# Neural-network predictions for real and hypothetical materials (not calculations)

NiGeF₆ in R3̄ by ML-GW (G0W0@r2SCAN) => predicted Eg 7.55 eV
C₇H₇Br₂N in P2₁/c by ML-r2SCAN and r2SCAN+rVV10 => high-frequency dielectric constant ε∞ 3.11
SrCa₂Sb₂ (0001) surface in P3̄m1, from the bulk band edges by ML-r2SCAN+rVV10 => ionization potential (IP) 3.19 eV
Pt(111)/fluorite-type CeO₂(110) interface by ML-r2SCAN+rVV10 with HSE06 band edges => n-SBH 1.20 eV
NaSbO₃/Sr₀.₅Ca₀.₅Sn₀.₂₅Ti₀.₇₅O₃ heterojunction on a (001) SrGeO₃ substrate by an ML model of a dielectric-dependent hybrid with spin–orbit coupling (remark: this method failed a lab check) => CBM of the second layer relative to the first layer 1.03 eV
RbK₃In₂I₆ in C2/m by ML-r2SCAN+rVV10 => effective hole mass 4.5 m_0
Ag₂GaAlO₄ (210) surface in I4̄ by ML-r2SCAN => surface energy 1.17 J m⁻²
SrHf₁₅O₃₁ (21̄1) surface in P1 by ML-r2SCAN => ionization potential (IP) 6.52 eV